Machine-learning estimates for real and hypothetical materials (not first-principles results)

We ran ML-r2SCAN+rVV10 on Ca₂SbH (space group P4/nmm, No. 129) and found that its electron effective mass is 0.46 m_e.
When Y₃SeBr₇ (space group P3m1, No. 156) is calculated with ML-r2SCAN+rVV10, the electron effective mass is 1.26 m_e.
When Rb₄Zr₂CdN₂F₈ (space group P1̄, No. 2) is calculated with ML-r2SCAN meta-GGA, the electron effective mass is 0.79 m_e.
We ran ML-r2SCAN+rVV10 on C₁₈H₁₀Br₂N₂O₄ (space group P2₁/c, No. 14) and found that its electron effective mass is 5.5 m_e.
When Al₂(CN₂)₃ (space group R3̄c, No. 167) is calculated with ML-r2SCAN+rVV10, the electron effective mass is 0.95 m_e.
When Ba2HgIrO6 (space group Fm-3m) is calculated with ML-r2SCAN+rVV10, the electron effective mass is 1.44 m_e.
We ran ML-r2SCAN+U on Cs3Rb2Cr5F20 (space group P-1) and found that its electron effective mass is 8.9 m_e.
We ran ML-r2SCAN+rVV10 on AcSeBr (space group P2₁/c, No. 14) and found that its electron effective mass is 0.84 m_e.
When the magnesium zirconium nitride MgZrN₂ (space group Pna2₁, No. 33) is calculated with ML-r2SCAN meta-GGA, the electron effective mass is 0.94 m_e.
We ran ML-r2SCAN meta-GGA on the silver palladium fluoride Ag₅PdF₈ (space group C2/m, No. 12) and found that its electron effective mass is 3.8 m_e.
When NaIn(SeO₄)₂ (space group C2/m, No. 12) is calculated with ML-r2SCAN meta-GGA, the electron effective mass is 0.52 m_e.
We ran ML-r2SCAN meta-GGA on CaYON (space group P4/mmm, No. 123) and found that its electron effective mass is 0.30 m_e.
When the sodium barium magnesium arsenide Na₂BaMgAs₂ (space group P4̄m2, No. 115) is calculated with ML-r2SCAN+rVV10, the electron effective mass is 0.29 m_e.
When Ba3Er2O5Br2 (space group I4/mmm) is calculated with ML-r2SCAN meta-GGA, the electron effective mass is 0.55 m_e.
When the strontium cadmium sulfide Sr₂CdS₃ (space group Pnma, No. 62) is calculated with ML-r2SCAN+rVV10, the electron effective mass is 0.35 m_e.
We ran ML-r2SCAN meta-GGA on Nd2Nb2O4(SeO3)4·H2O (space group C2/c) and found that its electron effective mass is 6.1 m_e.
We ran ML-r2SCAN meta-GGA on glaserite-type Na₂BaMg(PO₄)₂ (space group P3̄m1, No. 164) and found that its electron effective mass is 0.47 m_e.
When NiCr2Ti3(PO4)6 (space group P1) is calculated with ML-r2SCAN+U, the electron effective mass is 32 m_e.
We ran ML-r2SCAN meta-GGA on HgCdSeS (space group Cc, No. 9) and found that its electron effective mass is 0.064 m_e.
When Pb₂VO(TcO₄)₂ (space group P2₁/c, No. 14) is calculated with ML-r2SCAN+U, the electron effective mass is 5.9 m_e.
When the potassium magnesium hydride KMgH₃ (space group Cmcm, No. 63) is calculated with ML-r2SCAN meta-GGA, the electron effective mass is 0.48 m_e.
When the rubidium manganese vanadium oxide Rb₂MnV₂O₇ (space group Pnma, No. 62) is calculated with ML-r2SCAN+U, the electron effective mass is 17.2 m_e.
When the indium zinc rhodium oxide In₂ZnRhO₆ (space group P2₁, No. 4) is calculated with ML-r2SCAN+U, the electron effective mass is 8.5 m_e.
We ran ML-r2SCAN meta-GGA on FeIn2Se4 (space group I-4) and found that its electron effective mass is 1.62 m_e.